Rough figures, taken from calculations and perturbed at random

According to approximate HSE06, the nearest-neighbour configuration of As at a site normally held by Si and one Ga atom in place of a host Si atom in 4H-SiC (space group P63mc) has a stabilization energy of the pair in As_Si(+1) + Ga_Si(-1) → As_Si–Ga_Si(0) of 0.43 eV. At the approximate HSE06 level, N occupying one O site immediately neighbouring In on the Sn sublattice in rutile SnO2 (space group P42/mnm) shows a binding energy (Fermi level at mid-gap) of 0.04 eV. At the approximate HSE06 level, one H atom in an interstitial position in the first coordination shell of substitutional As on the C site in diamond (remark: As_C–H_i(+2) is lower with its parts further apart) shows a transition level above valence band (+2/+1) of 0.7 eV. At the approximate r2SCAN level, Ag interstitial [+2] in Al2O3 (space group R-3c) (corundum, unpaired electrons: 1) shows a migration energy (in all three dimensions) of 1.74 eV. According to approximate HSE06, a complex of Ca substituting for Hf and a Sn_Hf substitution in m-HfO2 (remark: the host may rearrange around Ca_Hf–Sn_Hf(0)) has a thermodynamic 0/-2 level above the valence band of 1.19 eV. At the approximate HSE06 level, a nearest-neighbor pair of a Be_Ga substitution and As substituting for Ga in zinc-blende GaAs shows a binding energy of the -1 complex of -0.09 eV. At the approximate HSE06 level, interstitially diffusing P in charge state +1 in zinc-blende ZnSe shows an activation energy for migration (in all three dimensions) of 1.11 eV. At the approximate HSE06 level, F on O's site next to F on O's site in sinoite (Si2N2O) shows an energy of the 0/-2 transition above the valence band top of 4.27 eV. According to approximate HSE06, a complex of In on the Ga site and an extra, interstitial O atom in beta-Ga2O3 has a +1/0 thermodynamic level (from VBM) of 1.25 eV. According to approximate HSE06, a complex of gold on the silicon site and nitrogen replacing a silicon atom in diamond cubic Si has a fixed-charge binding energy for Au_Si(0) + N_Si(+1) → Au_Si–N_Si(+1) of 1.64 eV. According to approximate r2SCAN, As_i, q = +3 in rutile GeO2 has a migration enthalpy (along [0 1 0]) of 2.12 eV. At the approximate HSE06 level, the nearest-neighbour configuration of substitutional Hf on the La site and one Zr atom in place of a host La atom in A-La2O3 shows a fixed-charge binding energy (q = 0) of 1.23 eV.